Provenance: each value below was estimated by a machine-learned model emulating the named method, and none was calculated or measured. Some random noise has been added.

For the impurity-modified work of separation of the W(110)-on-B-terminated W<sub>2</sub>B(001) interface carrying S at an areal density of 4.9 nm^-2 (remark: this method has passed no lab check, and failed one on pairs that react), ML-predicted r2SCAN+rVV10 yields 1.3 J/m^2.
We report the ML-predicted r2SCAN+rVV10 interfacial work of separation for an interface holding 12.4 atoms of F per square nanometre between Re(0001) and La<sub>2</sub>SiO<sub>5</sub>(-101) (remark: this method failed a lab check: a work of adhesion's change between two substrates) as 1.3 J/m^2.
Method: ML-predicted r2SCAN+rVV10; property: work of separation after relaxation; structure: an overlayer of Au(001) on TaB(101) with 2.5 atoms of C per square nanometre at the buried interface (remark: this method has passed no lab check, and failed one on pairs that react); value: 2.6 J/m^2.
In the ML-predicted r2SCAN+rVV10 description of the K(110)-on-TiSi(001) interface carrying 9.9 atoms of Si per square nanometre (remark: this method has passed no lab check, and failed one on pairs that react), the interfacial work of separation (both surfaces relaxed, impurity retained by the one that binds it more strongly) is about 1.4 J/m^2.
